Estimates, from a fitted model

Columns: ML-estimated linear thermal expansivity [×10⁻⁶ K⁻¹]; ML-estimated room-temperature thermal conductivity [W/(m K)]
LiSmSe2 | 18 1.93
K4GaC2NO9 | 29 1.07
Y<sub>2.96</sub>Sr<sub>0.04</sub>GaO<sub>6</sub> | 10 4.06
Er<sub>2</sub>CaO<sub>4</sub> | 11 2.25
Ca3Ta4S12 | 11 1.48
Al<sub>1.99</sub>Mg<sub>0.01</sub>TiO<sub>5</sub> | 10 6.8
LaMg<sub>0.19</sub>Cr<sub>0.81</sub>O<sub>3</sub> | 9 3.50
BVO4 | 15 10.8
TeNi13 | 13 36.1
TaCa<sub>5</sub>N<sub>5</sub> | 11 3.26
Al<sub>2.01</sub>SiO<sub>4.43</sub>F<sub>1.08</sub>H<sub>0.92</sub> | 7.5 6.5
Al1.002Fe0.003HN0.1O1.9 | 10 6.6
Mo0.98W0.02 | 5.2 152
MnAsS | 16 4.62
Mg<sub>1.92</sub>Pd<sub>0.08</sub>CoIr<sub>5</sub>B<sub>2</sub> | 10 19.0
CsAsIrO<sub>5</sub> | 16 2.45
ReGa<sub>2</sub> | 9 14.7
Li<sub>0.45</sub>Mg<sub>0.55</sub> | 37 72
CaSrGe<sub>2</sub>O<sub>6</sub> | 10 2.83
CuLiS4 | 19 2.77
K<sub>2</sub>TeSe<sub>2</sub> | 29 0.88
V5Ge0.95Si0.05As2 | 11 6.0
Pd<sub>2</sub>Sc | 13 33.0
Zn<sub>7</sub>Cs<sub>4</sub>Sb<sub>7</sub> | 26 1.20